Estimates, from a fitted model

Columns: ML-estimated band gap [electron-volts]; ML-estimated bulk modulus [GPa]; ML-estimated θ_D [K]
KCTe₂O₆: 4.0 33 251
Cu₀.₂₉Ni₀.₇₁Ga₂O₄: 3.0 190 515
CsPd0.81Ge0.19Br3: 1.4 15 124
Ta₁.₅Nb₀.₅Mo₂O₁₁: 3.0 44 300
KBaAsS₄: 2.9 21 196
GeTeOs: 0.60 130 314
Sc₀.₅Re₀.₅O₂: 0.63 200 513
La₀.₂Nd₀.₈ZnB₅O₁₀: 6.3 150 633